CsGaSe2 (C2/c, no. 15) (T = 300 K) was studied in ML-r2SCAN+rVV10, where its median relaxation time τ of the heat carriers equals 4.3 ps.
Within ML-r2SCAN, Sc9AlGa2O18 (Pna21, no. 33) (T = 300 K) is found to have a median relaxation time τ of the heat carriers of 7.3 ps.
Within ML-r2SCAN+rVV10, RbPTeS2 (Immm, no. 71) (T = 300 K) is found to have a median relaxation time τ of the heat carriers of 3.59 ps.
Within ML-r2SCAN+rVV10, Y(OH)2Br (Pnma, no. 62) (T = 300 K) is found to have a median relaxation time τ of the heat carriers of 6.2 ps.
Rb3Ta4O4(PO4)3 (P1) (at 300 K) was studied in ML-r2SCAN+U, where its median relaxation time τ of the heat carriers equals 4.05 ps.
Within ML-r2SCAN+U, MgZnSnO4 (Imma, no. 74) (T = 300 K) is found to have a median relaxation time τ of the heat carriers of 37.3 ps.
GaCr3TaS8 (R3m) (at 300 K) was studied in ML-r2SCAN, where its median relaxation time τ of the heat carriers equals 40.7 ps.
MgCaSeS (P3m1, no. 156) (T = 300 K) was studied in ML-r2SCAN+rVV10, where its median relaxation time τ of the heat carriers equals 10.9 ps.
Ba3CoMoO12 (Cm, no. 8) (T = 300 K) was studied in ML-r2SCAN, where its median relaxation time τ of the heat carriers equals 5.6 ps.
Sr3ZnPdO6 (R-3c, no. 167) (T = 300 K) was studied in ML-r2SCAN, where its median relaxation time τ of the heat carriers equals 3.94 ps.
Sr3LaN3 (P63/m, no. 176) (T = 300 K) was studied in ML-r2SCAN, where its median relaxation time τ of the heat carriers equals 11.4 ps.
Within ML-r2SCAN, Tm3Ag3Sb4 (I-43d, no. 220) (T = 300 K) is found to have a median relaxation time τ of the heat carriers of 13.7 ps.